Learned estimates of DFT results for known or invented materials (not calculations)

amorphous As23Si17Se31Te29 by ML-r²SCAN+D3 (remark: a learned potential made the glass) -> estimated electronic gap not counting tail states 1.5 eV
amorphous La$_{0.37}$Y$_{0.32}$Si$_{0.31}$O$_{1.49}$N$_{0.11}$ by ML-DFT-HSE06 (remark: a learned potential made the glass) -> estimated band gap E$_g$ including band-tail states 4.7 eV
amorphous Ta$_{0.61}$Si$_{0.39}$O$_{1.91}$N$_{0.26}$ by ML-DFT-HSE06 (remark: a learned potential made the glass) -> estimated band gap E$_g$ including band-tail states 3.9 eV
amorphous Al$_2$O$_3$-MgO-SiO$_2$ (29 mol% Al$_2$O$_3$ and 28.4 mol% SiO$_2$, balance MgO) by ML-DFT-r2SCAN (remark: a learned potential made the glass) -> estimated band gap E$_g$ including band-tail states 4.0 eV
amorphous S$_{40}$As$_{21}$Se$_{15}$Sb$_{13}$Te$_{11}$ by ML-DFT-HSE06 (remark: a learned potential made the glass) -> estimated electronic gap not counting tail states 2.0 eV
amorphous S$_{54}$As$_{30}$Si$_{16}$ by ML-r²SCAN+D3 (remark: a learned potential made the glass) -> estimated electronic gap not counting tail states 2.3 eV
amorphous MgO-doped SiO$_2$ (24 mol% MgO) by ML-DFT-HSE06 (remark: a learned potential made the glass) -> estimated band gap E$_g$ including band-tail states 5.6 eV
amorphous Ga$_{0.1}$Si$_{0.3}$Se$_{0.6}$ by ML-r²SCAN+D3 (remark: a learned potential made the glass) -> estimated electronic gap not counting tail states 2.1 eV